ML-r2SCAN meta-GGA predicts that the boron phosphide (110)/Rh2Si interface has a specific interfacial energy of 1.55 J/m2.
ML-r2SCAN meta-GGA predicts that the aluminum antimonide (110)/NiGa interface has a specific interfacial energy of 0.75 J/m2.
ML-r2SCAN meta-GGA predicts that the gallium nitride (0001)/PdCu3 interface has a specific interfacial energy of 1.45 J/m2.
ML-r2SCAN meta-GGA gives the H-terminated diamond(111)/Nb3Ir interface a specific interfacial energy of 1.66 J/m2.
ML-r2SCAN meta-GGA gives the cadmium telluride (110)/AuSn interface a specific interfacial energy of 0.53 J/m2.
ML-r2SCAN meta-GGA gives ZrAg on InGaP2(001) a specific interfacial energy of -1.18 J/m2.
ML-r2SCAN meta-GGA predicts that ScNi on AlN(000-1) has a specific interfacial energy of 1.44 J/m2.
ML-r2SCAN meta-GGA predicts that TiRh3 on CdTe(110) has a specific interfacial energy of 0.85 J/m2.